ML-HSE06 with spin–orbit coupling gives an In0.75Al0.25As/In0.3125Al0.6875As0.75Sb0.25 heterostructure, (110) orientation, at the in-plane lattice constant of InAs0.3125P0.6875 (remark: this method failed a lab check) a hole barrier from the first layer into the second of -0.1 eV.